{"formula": "amorphous Si74Y15Ca11 oxynitride with 39% N", "xc": "ML-r2SCAN with HSE06's shift", "remark": "a learned potential made the glass; this method failed a lab check", "optical constant n at 633 nm": 1.809}
{"formula": "Zr29N43H28 glass (at.%, density 2.031 g/cm³)", "xc": "ML-r2SCAN with HSE06's shift", "remark": "a learned potential made the glass; this method failed a lab check", "optical constant n at 633 nm": 2.416}
{"formula": "Ca0.52In0.37Si0.11O0.51N0.53 glass", "xc": "ML-r2SCAN with HSE06's shift", "remark": "a learned potential made the glass; this method failed a lab check", "optical constant n at 633 nm": 2.222}
{"formula": "Ta2O5–Bi2O3–ZnO–TiO2 glass (35.4 mol% Ta2O5, 22 mol% Bi2O3, 31.5 mol% ZnO, 11 mol% TiO2)", "xc": "ML-r2SCAN with HSE06's shift", "remark": "a learned potential made the glass; this method failed a lab check", "optical constant n at 633 nm": 2.216}
{"formula": "amorphous Zr59Si24Hf17 oxide", "xc": "ML-r2SCAN with HSE06's shift", "remark": "a learned potential made the glass; this method failed a lab check", "optical constant n at 633 nm": 2.013}
{"formula": "Hf66N27H7 glass (at.%, density 2.312 g/cm³)", "xc": "ML-r2SCAN with HSE06's shift", "remark": "a learned potential made the glass; this method failed a lab check", "optical constant n at 633 nm": 2.550}
{"formula": "Al0.62Y0.22W0.16O1.02N0.48 glass", "xc": "ML-r2SCAN with HSE06's shift", "remark": "a learned potential made the glass; this method failed a lab check", "optical constant n at 633 nm": 2.013}
{"formula": "Zr0.75B0.16Bi0.09O0.94N0.62 glass", "xc": "ML-r2SCAN with HSE06's shift", "remark": "a learned potential made the glass; this method failed a lab check", "optical constant n at 633 nm": 2.459}
{"formula": "HfO2–SiO2–ZrO2 glass (83 mol% HfO2, 10 mol% SiO2, 7 mol% ZrO2)", "xc": "ML-r2SCAN with HSE06's shift", "remark": "a learned potential made the glass; this method failed a lab check", "optical constant n at 633 nm": 2.047}
{"formula": "WO3–SiO2 glass (78 mol% WO3, 22 mol% SiO2)", "xc": "ML-r2SCAN with HSE06's shift", "remark": "a learned potential made the glass; this method failed a lab check", "optical constant n at 633 nm": 1.818}
{"formula": "Al2O3–In2O3–SnO2–HfO2 glass (31.8 mol% Al2O3, 19.7 mol% In2O3, 34.8 mol% SnO2, 13.6 mol% HfO2)", "xc": "ML-r2SCAN with HSE06's shift", "remark": "a learned potential made the glass; this method failed a lab check", "optical constant n at 633 nm": 1.919}
{"formula": "Zr0.92Ca0.08O0.17N1.16 glass", "xc": "ML-r2SCAN with HSE06's shift", "remark": "a learned potential made the glass; this method failed a lab check", "optical constant n at 633 nm": 2.74}